| Crystal | Symmetry | Case | Functional | Result |
|---|---|---|---|---|
| tetragonal Pd-Au-Zn compound Pd4Au3Zn | #139 | - | ML-r2SCAN | ρλ along the worst axis 16.2 ×10⁻¹⁶ Ω m² |
| monoclinic BaCd3Fe3Ni2O9 | #11 | at T = 300 K | ML-r2SCAN+rVV10 | polycrystalline lattice thermal conductivity (100 nm grain size) 2.33 W/(m K) |
| orthorhombic Dy2SiS5 | #55 | - | ML-r2SCAN | compressional wave velocity 5.19 km/s |
| orthorhombic CaLaCe2Sc3TiO12 | #26 | - | ML-r2SCAN+U | saturation magnetic polarisation J_s 0.073 T |
| triclinic ScHfV2O6 (scandium hafnium vanadium oxide) | #1 | - | ML-r2SCAN+U shifted to the HSE06 gap | limiting efficiency of a 0.5-micrometre-thick solar cell based on the direct absorption spectrum 24.0 % |
| Sr8HfI3Br3O7 | P-1 | - | ML-r2SCAN | transverse elastic wave velocity v_t 1.96 km/s |
| cubic Nb7AlN2 (niobium aluminum nitride) | #225 | - | ML-r2SCAN | spectral position of the reflectivity minimum 511 nm |
| trigonal Ca3CoO4 (calcium cobalt oxide) | #156 | - | ML-r2SCAN+U | energy of the lowest non-ferromagnetic order relative to the ferromagnetic state -6 meV per magnetic atom |